Estimates, from a fitted model

# ML-estimated modulus of compression [GPa]; ML-estimated heat of formation [eV/atom]; ML-estimated Debye characteristic temperature [kelvin]; ML-estimated volume per atom [Å^3]
In0.9Al0.1Sb | 47.9 -0.16 210 33.6
V2TeO6 | 77 -2.0 405 12.11
FeMnCoRe | 202 -0.05 390 12.48
TaAl3Cr6 | 171 -0.15 546 13.46
Hf3TaFe7.9Co0.1 | 186 -0.25 382 14.03
cubic IrS (No. 225) | 202 -0.27 277 14.89
Mn2Ti0.16In1.84O7 | 227 -1.9 528 10.62
VAg2 | 110 0.16 256 16.18
ScOs4P12 | 193 -0.62 528 15.04
hexagonal Rh3W0.97Fe0.03 (No. 194) | 302 -0.24 422 13.93
Sr3P2 | 41.6 -1.2 264 30.5
Cd0.3Hg0.7Br2 | 15.4 -0.72 109 32.1
SmCO3F | 108 -3.0 426 11.85
Zr3MnAu5 | 148 -0.54 230 18.27
Lu2N3 | 168 -1.5 389 13.00
SnGe2Te4 | 29.6 -0.20 158 30.0